# Learned estimates of DFT results for known or invented materials (not first-principles results)

We ran ML-r2SCAN+rVV10 on non-crystalline Zr0.58Al0.36Y0.06O1.486N0.203 (remark: a learned potential made the glass) and found that its formation energy E_f is -3.27 eV per atom.

We ran ML-r2SCAN+rVV10 on LiNbMoSe4 (P2/m) (temperature: 300) and found that its isotopically pure average lattice thermal conductivity at 300 K (r2SCAN, BTE) is 12.0 W/(m K).